Please note that all values here are machine-learned estimates of the indicated method's results, not actual calculations or measurements. Some random noise has been added.

At the surrogate r2SCAN level, the work of separation (relaxed, with the impurity staying on whichever surface gives the lower energy) for In(101) in contact with YAlO3(100) (orthorhombic perovskite structure) across an interface containing an amount of Zr equivalent to 1.18 ML (remark: not checked against measurements) is 2.6 J/m2.
In the case of monolayer MoSe2 containing the Re-on-Mo substitution and Te substituting for Se as nearest neighbours, the pair binding energy (neutral charge states, negative if unbound) from surrogate HSE06 is 0.53 eV.
With exchange and correlation described by surrogate r2SCAN, the segregation energy (best interface site versus semiconductor bulk, negative values favour pile-up) for a single Cr interstitial at the interface of SiGe(001) with an overlayer of Na (remark: an idealized interface) is about -1.0 eV.
In this work, the pair binding energy (neutral charge states, negative if unbound) for Br occupying one S site next to a single Nb atom replacing Zn in zinc-blende ZnS at the surrogate HSE06 level is 0.30 eV.
Entry for S occupying one Si site at the interface between Ni2B and Si(001) (remark: an idealized interface): surrogate r2SCAN dopant segregation energy (positive if the dopant prefers the semiconductor interior to every interface site) = -1.4 eV.
According to surrogate r2SCAN, the relaxed work of separation for the Ag(001)-on-Al2O3(0001) (corundum structure) interface carrying B at a coverage of 0.83 ML (remark: not checked against measurements) equals 1.0 J/m².
